Estimated by a model fitted to DFT

Compound & Space group & System & Method & Remark & Result \\
\hline
MgO & Fm-3m & Cd_Mg-F_O pair & ML-estimated HSE06 & - & defect-pair binding energy for Cd_Mg(-1) + F_O(+1) → Cd_Mg–F_O(0) 0.93 eV \\
baddeleyite-type HfO2 & - & substitutional Be on the Hf sublattice next to a Ni interstitial & ML-HSE06 & - & binding energy of the pair in charge state 0 2.68 eV \\
α-Al2O3 & - & Be on Al's site next to Zn on Al's site & ML-HSE06 & shallow levels aren't counted & transition level above valence band (+1/0) 0.76 eV \\
SiGe, ordered as zinc blende (the real alloy is random) & - & P_Si substitution beside a La atom occupying a Ge site & ML-predicted HSE06 & shallow levels aren't counted & transition level above valence band (+2/+1) 0.11 eV \\
zinc-blende GaSb & - & complex of the Fe_i defect and an interstitial Ga atom at nearest-neighbour separation & surrogate HSE06 & - & binding energy of the pair in charge state +1 0.35 eV \\
zinc-blende InP & F-43m & interstitial F next to interstitial F & surrogate HSE06 & - & binding energy (Fermi level at the conduction band's bottom) -0.08 eV \\
hexagonal BN & - & nearest-neighbour pair of Nb substituting for B and N substituting for B & ML-estimated HSE06 & - & pair binding energy at total charge -1 2.25 eV \\
Hf0.5Zr0.5O2 in hafnia's polar orthorhombic form, with Hf and Zr in alternate (001) planes & - & magnesium in place of one hafnium atom paired with a H_i interstitial & surrogate HSE06 & - & pair binding energy at total charge +2 0.37 eV \\
cuprite Cu2O & - & complex of a B_Cu substitution and Y at a Cu site & surrogate HSE06 & - & complex binding energy for total charge +2 0.49 eV \\
zinc-blende BAs & - & interstitial Nb atom with charge 0 & ML-predicted HSE06 & - & diffusion barrier 2.85 eV \\
monoclinic ZrO2 & - & nearest-neighbour configuration of substitutional S on the O site and C on the O sublattice & ML-predicted HSE06 & - & binding energy of the -2 complex 0.15 eV \\
wurtzite AlN & - & nearest-neighbour pair of one Mn atom in place of a host Al atom and a single N vacancy & surrogate HSE06 & - & pair binding energy at total charge +3 0.35 eV \\
zinc-blende ZnTe & - & Ga_Te–V_Te pair in the +1 charge state & surrogate r2SCAN & - & rate-limiting migration barrier 1.54 eV \\
hexagonal La2O3 & P-3m1 & In at a site normally held by La in the first coordination shell of Zr substituting for La & ML-estimated HSE06 & shallow levels aren't counted & energy of the +1/-1 transition above the valence band top 4.56 eV \\
wurtzite BeO & - & substitutional Ca on the Be site with Ca on the Be sublattice as its nearest neighbour & ML-HSE06 & shallow levels aren't counted & thermodynamic charge transition level (+1/0) from the valence band 0.93 eV \\
diamond & - & W in interstitial configuration in the +2 charge state & ML-r2SCAN & - & rate-limiting migration barrier 3.37 eV \\